Estimates, from a fitted model

# ML-estimated fundamental gap [electron volts]; ML-estimated bulk modulus [gigapascals]
Cs2Ag6GeSb4Te12 0.63 27.4
Ga2 Pd1 S4 1.8 37.7
As2 Ge1 Mg3 P2 Sr1 1.4 52
LiTa0.91Nb0.09O3 4.3 136
CsPb0.2Te0.8Br3 (Pnma) 2.0 12.4
Sr0.99Ba0.01S 4.3 56
In1.07Sb0.93Se0.15 0.24 47.4
hexagonal C2 Ho1 Li3 O7 (P63/m, No. 176) 6.5 67
FeO0.95F0.05 2.0 162
Ag3 Li1 Mo1 Te4 1.2 21.2
ZrHg3S1.9O0.1Cl6 (P21/c) 3.0 20.1
Br1 Cl1 2.5 7.5
Li2S0.96Se0.04 4.2 40.1
Na4Al4Sn18.05Bi0.95 0.34 40.3
Ba1 Co1 N1 O1 0.75 83
Gd3WI0.3Cl2.7O6 3.5 106
GdK2ClO5 4.9 38.7
tetragonal ordered AlAs0.5P0.5 (I-42d, No. 122) 2.2 84
Cs0.9Rb0.1GaS2 3.8 23.8
Zn0.94Al0.06S 3.6 78
BaNi2SiSe4 1.2 51
Sr3P3BrO10 6.7 73
Cs4Tl3Sb9S17 2.0 18.8
Yb2CdSe2.8S1.2 2.0 62